{"compound": "C19F16ClY", "space_group": "C2", "method": "ML-HSE06", "estimated electronic band gap [eV]": 3.9}
{"compound": "Pr2Br5", "space_group": "P21/m", "method": "ML-GW (G0W0 from r²SCAN)", "remark": "4f levels left out", "estimated electronic band gap [eV]": 1.6}
{"compound": "C13H9ClO2", "space_group": "P-1", "method": "ML-HSE06", "estimated electronic band gap [eV]": 3.4}
{"compound": "CoAsS3", "space_group": "P21/m", "method": "ML-HSE06", "estimated electronic band gap [eV]": 0.6}
{"compound": "Cs12SrHg11Sb12Se36", "space_group": "Cm", "method": "ML-HSE06", "estimated electronic band gap [eV]": 1.8}
{"compound": "Ba2SrV2O8", "space_group": "R-3m", "method": "ML-HSE06", "estimated electronic band gap [eV]": 5.4}
{"compound": "PbPdBr6", "space_group": "C2/c", "method": "ML-HSE06", "estimated electronic band gap [eV]": 1.7}
{"compound": "MgPtCuAl", "space_group": "F-43m", "method": "ML-HSE06", "estimated electronic band gap [eV]": 0.0}
{"compound": "Fe5Ag3HgBr11Cl9", "space_group": "P-1", "method": "ML-HSE06", "estimated electronic band gap [eV]": 2.0}
{"compound": "Cu3Sc2GaO6", "space_group": "P6322", "method": "ML-HSE06", "estimated electronic band gap [eV]": 3.3}
{"compound": "KSrBiCl6", "space_group": "P-31c", "method": "ML-HSE06", "estimated electronic band gap [eV]": 5.3}
{"compound": "FeBrCl", "space_group": "Cmc21", "method": "ML-HSE06", "estimated electronic band gap [eV]": 3.3}
{"compound": "Na5YS4", "space_group": "P2/m", "method": "ML-HSE06", "estimated electronic band gap [eV]": 3.4}
{"compound": "HgAsS", "space_group": "P21/c", "method": "ML-HSE06", "estimated electronic band gap [eV]": 1.5}
{"compound": "Rb16K7CsRh8Cl48", "space_group": "P-3m1", "method": "ML-HSEsol", "estimated electronic band gap [eV]": 3.2}
{"compound": "BeZn3Al4Sb4Se4", "space_group": "Pm", "method": "ML-HSE06", "estimated electronic band gap [eV]": 1.6}
{"compound": "Tl2WS2O4", "space_group": "I-4m2", "method": "ML-HSE06", "estimated electronic band gap [eV]": 2.9}
{"compound": "In2SnS", "space_group": "I-42d", "method": "ML-HSE06", "estimated electronic band gap [eV]": 0.3}
{"compound": "As6H24F6O3Sb", "space_group": "P-1", "method": "ML-HSE06", "estimated electronic band gap [eV]": 2.6}
{"compound": "Li4Mg2SbBr11", "space_group": "Pm", "method": "ML-HSE06", "estimated electronic band gap [eV]": 3.5}
{"compound": "K3AgSn4O6", "space_group": "R3", "method": "ML-HSE06", "estimated electronic band gap [eV]": 1.8}
{"compound": "MnAl2H5", "space_group": "Pm", "method": "ML-HSE06", "estimated electronic band gap [eV]": 0.8}
{"compound": "C20H30N4O10", "space_group": "P-1", "method": "ML-HSE06", "estimated electronic band gap [eV]": 4.2}
{"compound": "SrK2CuGe2Si2", "space_group": "Pnma", "method": "ML-HSE06", "estimated electronic band gap [eV]": 1.0}